Predictions of a model fitted to DFT (not simulated directly)

La12InSn3 (P4/mmm) was studied in ML-DFT (r2SCAN), where its plasma frequency equals 3.16 eV.

Within ML-r2SCAN with HSE06 band edges, HfMo2 in contact with AlGaN2 (10-10) (remark: this method failed a lab check) is found to have a φBn of 1.61 eV.

Ag2TeSe3 (Cc) was studied in ML-DFT (r2SCAN), where its isotope-pure κph at T = 300 K, averaged over directions (BTE, r2SCAN) equals 0.310 W/(m·K).

Within ML-DFT (r2SCAN), a Zr3B2P2(0001) slab (P-3m1) is found to have a workfunction of 5.46 eV.

Within ML-r2SCAN on a learned potential's paths, Cu vacancy migration in CaLaCu3 (Cmcm) (path: the easiest) is found to have a barrier height for migration of 0.52 eV.

Within ML-r2SCAN+rVV10, Gd3Ag6IrOs2Br9 (Pmmn) is found to have a heat of formation of -0.81 eV/atom.

the junction between PbZr0.25Ti0.75O3 and SrTiO3 on a (001) CaZr0.5Ge0.5O3 substrate was studied in an ML model of a dielectric-dependent hybrid with spin–orbit coupling (remark: this method failed a lab check), where its conduction band offset ΔEc (positive if lower in the first layer) equals 0.25 eV.

Within ML-hybrid DFT (HSE06), HgTe2O5 (Pbcn) is found to have a predicted energy gap of 3.27 eV.

BaScGa2 (P4/mmm) was studied in ML-DFT (r2SCAN), where its plasma frequency equals 4.20 eV.

Within ML-DFT (r2SCAN), melt-quenched amorphous Al0.89Si0.11OxNy (N/(N+O) = 0.13) (remark: a learned potential made the glass) is found to have a static dielectric constant of 8.4.

a Sc2SeS2(012) slab (Fddd) was studied in ML-DFT (r2SCAN), where its surface energy per unit area equals 0.53 J/m2.

O vacancy migration in SrTa3O4 (Cmmm) (path: the easiest) was studied in ML-r2SCAN on a learned potential's paths, where its barrier height for migration equals 2.00 eV.

Within ML-r2SCAN+rVV10, the interface between Ru (0001) and HfGeO4 (001) (remark: this method failed a lab check) is found to have a work of separation (WoS) of 1.65 J/m2.

bilayer SnTe2 was studied in ML-r2SCAN+rVV10 (remark: this method failed a lab check), where its interlayer separation energy equals 0.323 J/m2.

the GeS (001)/RuIn3 (100) heterojunction was studied in ML-r2SCAN+rVV10 with HSE06 band edges, where its valence band offset ΔEv (positive if lower in the substrate) equals -0.38 eV.

NaBeGeSbAs2 (Pc) was studied in ML-r2SCAN+rVV10, where its effective mass (holes) equals 0.36 mₑ.

Within ML-r2SCAN with hybrid band edges, MgC0.61Be0.26 on 4H-SiC (remark: a learned potential made the glass; this method failed a lab check) is found to have an electron barrier height of -0.43 eV.

Within ML-r2SCAN+rVV10, melt-quenched amorphous Hf0.88Ta0.12OxNy (N/(N+O) = 0.5) (remark: a learned potential made the glass) is found to have a formation energy of -2.62 eV/atom.

Within ML-r2SCAN+rVV10, AsNbS2F6 (C2/m) is found to have an effective mass (holes) of 3.3 mₑ.

Within ML-DFT (r2SCAN), the (001) surface of Sc2Sn2Ru (I4/mmm) is found to have a surface energy per unit area of 0.55 J/m2.

Within ML-DFT (r2SCAN), a MnSi3 gate electrode on SiO2 (remark: a learned potential made the glass) is found to have an unrelaxed W_sep of 0.46 J/m2.

RbHfF5 (Cmce) was studied in ML-hybrid DFT (HSE06), where its predicted energy gap equals 9.16 eV.

V(Ge)⁰ in MgGeN2 (Pna21) (Ge-rich growth conditions) was studied in ML-DFT (r2SCAN), where its E_f equals 7.86 eV.

Within ML-DFT (r2SCAN), Nd4Mg3Rh2 (C2/m) is found to have a K0 of 47.4 GPa.